Neither calculated nor measured, every value below is a machine-learned model's estimate of what the named method would find. Some random noise has been added.

What does ML-estimated HSE06 give for the neutral complex binding energy of Cr on the Ge sublattice directly beside a substitutional Zr atom in Ge? about 1.5 eV.
What does ML-estimated r2SCAN+rVV10 give for the relaxed film-substrate work of separation of Ca(111)/aluminium diboride-type ScB2(10-11) with 7.2e14 atoms/cm² of Cl between film and substrate (remark: this method has passed no lab check, and failed one on pairs that react)? 1.25 J/m2.
The ML-estimated HSE06 functional places the defect binding energy (pair and separate parts all uncharged, positive means bound) for the F-on-Mo substitution paired with substitutional Si on the Mo site at nearest-neighbour distance in monolayer MoTe2 at 1.21 eV.
For a system consisting of the Al_i defect held at the vacancy-centred Ga3V cluster in germanium, the ML-estimated HSE06 attachment energy (one extra neutral interstitial joining a neutral cluster, positive if bound) is 3.92 eV.
The short answer is that the ML-estimated r2SCAN+rVV10 work of adhesion (energy per area to part the interface into relaxed surfaces, leaving the impurity where the energy is lower) for Cu(111)/NiGe(011) (MnP structure) with a sheet density of 1.3e15 F atoms per cm² between film and substrate (remark: this method has passed no lab check, and failed one on pairs that react) is 1.24 J/m².
When Ru(0001) on LaAlO3(10-10) (rhombohedral perovskite structure) with S at a coverage of 0.62 ML where the two meet (remark: not checked against measurements) is treated with ML-estimated r2SCAN, the relaxed separation energy per unit area is 0.13 J/m².
Turning to the Mg(0001)/YSi(010) (CrB structure) stack with a sheet density of 9.2e14 Ti atoms per cm² between the layers (remark: not checked against measurements), the ML-estimated r2SCAN relaxed separation work amounts to 2.2 J/m².
If ML-estimated HSE06 is used for the first-neighbour pair formed by a single La atom replacing Mo and one Cl atom in place of a host S atom in bulk 2H-MoS2, the resulting neutral-state binding energy is 1.7 eV.
For the nearest-neighbour configuration of the Re-on-C substitution and the Pd interstitial in C (remark: all defects neutral), ML-estimated HSE06 gives the defect-pair binding energy as 4.78 eV.
At the ML-estimated r2SCAN level, the segregation energy (energy change on moving the dopant from inside the semiconductor to its most stable interface site) for a substitutional B atom at the junction of amorphous Si0.9Ge0.1O2 and Si(001) (remark: an idealized interface; a learned potential made the glass) is -0.3 eV.
Within ML-estimated r2SCAN, the interface segregation energy (referenced to the dopant inside the semiconductor, negative if the best interface site attracts it) for Zn substituting for Si at the interface that Si(001) forms with V2B3 (relaxed from COD 1510956) (remark: an idealized interface) comes to -2.46 eV.
The pair binding energy (energy of the isolated neutral defects minus that of the neutral pair) that ML-estimated HSE06 assigns to a defect pair in ZnS with N substituting for S next to Pt on the Zn sublattice is about 2.7 eV.
For Be occupying one Ge site adjacent to substitutional As on the Si site in SiGe, ordered as zinc blende (the real alloy is random), the ML-estimated HSE06 neutral binding energy (referenced to the two isolated neutral defects, positive if pairing is favoured) is 1.94 eV.
When the complex formed when N at an interstitial site joins the dopant-decorated vacancy SnV in silicon (remark: all defects neutral) is treated with ML-estimated HSE06, the incremental interstitial binding energy is 3.3 eV.
Method: ML-estimated r2SCAN+rVV10; property: work of separation; structure: Ru(0001) on HfO2(001) (baddeleyite structure) with a sheet density of 8.8e14 B atoms per cm² where the two meet (remark: this method failed a lab check: a work of adhesion's change between two substrates); value: 2.38 J/m2.
Our ML-estimated r2SCAN estimate of the segregation energy per atom (most stable interface position minus a position inside the semiconductor) for P at a site normally held by Si at the interface of Tm (hcp) on SiGe(001) (remark: an idealized interface) is about -1.8 eV.
For the attachment energy (one extra neutral interstitial joining a neutral cluster, positive if bound) of Ge containing an extra Pd atom between lattice sites attached to a vacant site bordered by one Si in substitutional positions, ML-estimated HSE06 yields about 3.7 eV.
ML-estimated r2SCAN best-site segregation energy (interface minus semiconductor interior) for an extra O atom between lattice sites sitting between the Nb film and the SiGe(110) surface (remark: an idealized interface): -1.5 eV.
